# Estimates from a network trained on simulations for known or invented materials

Compound, Functional, Work of separation without relaxation [J m-2]
GaSe monolayer in contact with PtTe, ML-r2SCAN+rVV10, 0.3